Estimated by a model fitted to DFT

ML-predicted HSE06 gives the O_Hf-Sn_Si pair in HfSiO4 [I41/amd] (remark: shallow levels aren't counted) a ε(0/-1) − E_V of 3.34 eV.
surrogate HSE06 gives a vacancy left by a missing Hf atom and one Cu atom in place of a host Hf atom on neighbouring sites in monoclinic HfO2 [P21/c] (remark: shallow levels aren't counted) a thermodynamic -4/-5 level above the valence band of 2.48 eV.
ML-predicted HSE06 predicts that C occupying one N site with the Na-on-Ga substitution as its nearest neighbour in alpha-GaN (remark: shallow levels aren't counted) has a (-2/-3) level measured from the valence band maximum of 3.15 eV.
ML-HSE06 gives an Ag_Si substitution paired with a V_Si vacancy in silicon (remark: shallow levels aren't counted) a ε(-1/-2) referenced to the valence band edge of 1.1 eV.
ML-HSE06 predicts that an O_i interstitial beside a K interstitial in β-Ga2O3 (remark: shallow levels aren't counted) has a +1/-1 charge-state transition energy above the VBM of 2.67 eV.
ML-estimated HSE06 gives one Cl atom in an interstitial position with S on the C sublattice as its nearest neighbour in C [Fd-3m] (remark: shallow levels aren't counted) a +3/+2 level relative to the VBM of 0.18 eV.
estimated HSE06 gives a complex of barium replacing a titanium atom and tin on the titanium site in rutile TiO2 (remark: shallow levels aren't counted) a 0/-2 thermodynamic level (from VBM) of 1.04 eV.
surrogate HSE06 gives a nearest-neighbor pair of silicon on the zinc site and nitrogen in place of one tellurium atom in zinc-blende ZnTe (remark: shallow levels aren't counted) a thermodynamic charge transition level (+1/-1) from the valence band of 1.44 eV.
ML-predicted HSE06 predicts that a nearest-neighbor pair of Li replacing an Al atom and an In atom occupying an Al site in α-Al2O3 [R-3c] (remark: shallow levels aren't counted) has a (+1/0) level measured from the valence band maximum of 0.75 eV.
ML-predicted HSE06 predicts that one Ta atom in place of a host Zr atom with a vacancy on the Hf sublattice as its nearest neighbour in Hf0.5Zr0.5O2 in hafnia's polar orthorhombic form, with Hf and Zr in alternate (001) planes (remark: shallow levels aren't counted) has a -1/-3 ionization level above the VBM of 1.75 eV.
estimated hybrid DFT (HSE06) gives a complex of interstitial vanadium and interstitial Cu in germanium (remark: shallow levels aren't counted) a charge-state transition level (0/+1) referenced to the VBM of 0.6 eV.
surrogate HSE06 gives the Ag_Si-F_O pair in quartz (SiO2) [P3221] (remark: shallow levels aren't counted) an energy of the +1/0 transition above the valence band top of 0.76 eV.
surrogate HSE06 gives the C_Al-Ge_Al pair in 2H-AlN (remark: shallow levels aren't counted) a ε(-2/-4) above the valence band maximum of 5.3 eV.
ML-predicted HSE06 gives one La atom in place of a host Mg atom and Na at a site normally held by Mg on neighbouring sites in MgO [Fm-3m] (remark: shallow levels aren't counted) a +1/0 thermodynamic level (from VBM) of 0.02 eV.
ML-predicted HSE06 gives Ga on N's site next to interstitial H in β-Si3N4 [P63/m] (remark: shallow levels aren't counted) a +3/+2 thermodynamic level (from VBM) of 0.43 eV.
surrogate HSE06 predicts that Te replacing an As atom next to a C atom at an interstitial site in ZB GaAs (remark: shallow levels aren't counted) has a 0/-1 thermodynamic level (from VBM) of 1.29 eV.
surrogate HSE06 predicts that a nearest-neighbor pair of P substituting for C and Mo substituting for C in 4H-SiC (remark: shallow levels aren't counted) has a ε(+2/+1) referenced to the valence band edge of 1.75 eV.
estimated HSE06 gives the nearest-neighbour configuration of the Ni interstitial and O occupying one P site in zinc-blende GaP [F-43m] (remark: shallow levels aren't counted) a +1/-1 thermodynamic level (from VBM) of 1.35 eV.
estimated HSE06 predicts that the 1NN complex of S at a site normally held by O with As at a site normally held by O in hexagonal La2O3 (remark: shallow levels aren't counted) has a +5/+3 level, VBM-referenced of 1.83 eV.
surrogate HSE06 gives Br substituting for O with an extra Co atom between lattice sites as its nearest neighbour in rutile GeO2 (remark: shallow levels aren't counted) a transition level above valence band (+3/+2) of 1.88 eV.
ML-HSE06 predicts that Te on S's site next to Ti on Mo's site in bulk 2H-MoS2 (remark: shallow levels aren't counted) has a ε(0/-1) referenced to the valence band edge of 0.29 eV.
ML-predicted HSE06 predicts that Cd substituting for W and an interstitial Cu atom side by side in tungstenite (WS2) [P63/mmc] (remark: shallow levels aren't counted) has a thermodynamic charge transition level (-1/-2) from the valence band of 0.79 eV.
ML-predicted HSE06 gives the nearest-neighbour configuration of the Y-on-B substitution and a single Na atom replacing B in bulk hexagonal BN (remark: shallow levels aren't counted) a transition level above valence band (0/-1) of 2.4 eV.